Task: estimate the ML-DFT-r2SCAN result for tetragonal Zn2AgPd9 in P4/mmm.
Answer: P-wave velocity VP 4.46 km s⁻¹

Task: estimate the ML-r2SCAN+rVV10 result for orthorhombic IO2Br in P2_12_12_1.
Answer: P-wave velocity VP 2.84 km s⁻¹

Task: estimate the ML-DFT-r2SCAN result for tetragonal Ni2YO2C in I4/mmm.
Answer: P-wave velocity VP 6.28 km s⁻¹

Q: What does ML-DFT-r2SCAN give for tetragonal Ga2Ru2Nd in I4/mmm?
A: The P-wave velocity VP is 4.46 km s⁻¹.

Q: What does ML-DFT-r2SCAN give for tetragonal Pt9ReMg2 in P4/mmm?
A: The P-wave velocity VP is 4.44 km s⁻¹.

Task: estimate the ML-r2SCAN+rVV10 result for monoclinic La6SiAs2S3 in Pm.
Answer: P-wave velocity VP 4.83 km s⁻¹

Task: estimate the ML-DFT-r2SCAN result for triclinic Au6Sr2Ba in P-1.
Answer: P-wave velocity VP 2.70 km s⁻¹

Q: What does ML-DFT-r2SCAN give for orthorhombic InAuY2 in Amm2?
A: The P-wave velocity VP is 3.84 km s⁻¹.

Q: What does ML-DFT-r2SCAN give for orthorhombic GaSc6S4 in Cmcm?
A: The P-wave velocity VP is 6.60 km s⁻¹.

Task: estimate the ML-DFT-r2SCAN result for hexagonal AlAgNi6 in P-6m2.
Answer: P-wave velocity VP 5.62 km s⁻¹

Task: estimate the ML-r2SCAN+rVV10 result for tetragonal Nb3C2 in I4/mmm.
Answer: P-wave velocity VP 7.47 km s⁻¹

Q: What does ML-r2SCAN+U+rVV10 give for chlormanganokalite (MnK4Cl6)?
A: The P-wave velocity VP is 4.04 km s⁻¹.

Task: estimate the ML-r2SCAN+rVV10 result for orthorhombic YLa2As3 in Immm.
Answer: P-wave velocity VP 4.87 km s⁻¹

Task: estimate the ML-r2SCAN+U+rVV10 result for orthorhombic Sn6V3KI20 in P222.
Answer: P-wave velocity VP 2.33 km s⁻¹

Task: estimate the ML-DFT-r2SCAN result for triclinic SnCaO3 in P1.
Answer: P-wave velocity VP 6.78 km s⁻¹

Task: estimate the ML-DFT-r2SCAN result for monoclinic MnSc3Si3 in C2/m.
Answer: P-wave velocity VP 7.35 km s⁻¹

Task: estimate the ML-r2SCAN+rVV10 result for orthorhombic Au2SiS3 in C222.
Answer: P-wave velocity VP 2.61 km s⁻¹

Task: estimate the ML-DFT-r2SCAN result for trigonal RhPt3Ni7Cu5 in P31m.
Answer: P-wave velocity VP 5.08 km s⁻¹

Task: estimate the ML-r2SCAN+U+rVV10 result for Zr3PtO8 in R-3m.
Answer: P-wave velocity VP 6.60 km s⁻¹

Task: estimate the ML-DFT-r2SCAN result for trigonal Mo2Sc6Zr2C4N in P3m1.
Answer: P-wave velocity VP 7.00 km s⁻¹

Task: estimate the ML-DFT-r2SCAN result for Ca2ZnGe3 in P63/mmc.
Answer: P-wave velocity VP 4.92 km s⁻¹

Q: What does ML-DFT-r2SCAN give for triclinic Sr8Cu26Si28Pt9Rh7 in P1?
A: The P-wave velocity VP is 5.13 km s⁻¹.

Task: estimate the ML-DFT-r2SCAN result for VAgRh6 in P4/mmm.
Answer: P-wave velocity VP 5.87 km s⁻¹

Task: estimate the ML-r2SCAN+rVV10 result for monoclinic WIn2O4 in C2.
Answer: P-wave velocity VP 2.86 km s⁻¹